Rough figures, taken from calculations and perturbed at random.

Note on the C_O-Al_Hf complex in ordered Hf₀.₅Zr₀.₅O₂ (Pc, modeled as an ordered alloy): metastable ε(4+/3+) − Ev with approximate DFT (r2SCAN) is 0.7 eV.
For the S_C-Mg_C complex in diamond (C), the metastable ε(0/-) − Ev expected from approximate hybrid DFT (HSE06) is 5.24 eV.
With exchange and correlation described by approximate DFT (r2SCAN), the metastable ε(2+/+) − Ev for the F_O-F_O complex in α-Al₂O₃ is 5.43 eV.
Approximate DFT (r2SCAN) puts the metastable ε(2+/+) − Ev for the Ti_Hf-N_O complex in ordered Hf₀.₅Zr₀.₅O₂ (Pc, modeled as an ordered alloy) at about 1.5 eV.
Approximate hybrid DFT (HSE06) | the point defect Oᵢ in beta-Si₃N₄ (remark: the host may rearrange around O_i(-2)) | metastable ε(-/2-) − Ev | about 2.3 eV
Within approximate DFT (r2SCAN), the metastable ε(4+/3+) − Ev for the Nᵢ-S_O complex in monoclinic HfO₂ (P2₁/c) (remark: S_O–N_i(+3) can rearrange into a lower defect; S_O–N_i can rearrange into a lower defect; a level of S_O–N_i may be missing) comes to 0.66 eV.
At the approximate hybrid DFT (HSE06) level, the metastable ε(-/2-) − Ev for the F_O-F_O complex in hafnon (HfSiO₄) (remark: the host may rearrange around F_O–F_O(-2)) is about 5.65 eV.
The value we adopt for the approximate DFT (r2SCAN) metastable ε(0/-) − Ev of the P_Si-Al_Si complex in HfSiO₄ (I4₁/amd) is about 5.80 eV.
The approximate hybrid DFT (HSE06) prediction for the metastable ε(+/0) − Ev of the point defect C_O in ordered Hf₀.₅Zr₀.₅O₂ (Pc, modeled as an ordered alloy) is about 2.7 eV.
Our approximate DFT (r2SCAN) estimate of the metastable ε(0/-) − Ev for Si on Zr's site next to interstitial H in monoclinic ZrO2 (P21/c) is 2.82 eV.
The metastable ε(2+/+) − Ev for Mg on Al's site next to a vacancy of Al in rhombohedral LaAlO3 (R-3c) (remark: the host may rearrange around Mg_Al–v_Al(+2)), according to approximate DFT (r2SCAN), is about -0.36 eV.
Property: metastable ε(+/0) − Ev; system: the Ga_Zr-Cl_O complex in monoclinic ZrO₂ (P2₁/c); approximate DFT (r2SCAN) value: about 0.36 eV.
The approximate hybrid DFT (HSE06) metastable ε(+/0) − Ev for Ge on La's site next to a vacancy of O in hexagonal La2O3 (P-3m1) is about 3.59 eV.
Within the approximate DFT (r2SCAN) approximation, the metastable ε(+/0) − Ev for the Vac_O-N_O complex in theta-Al₂O₃ takes the value about 3.30 eV.
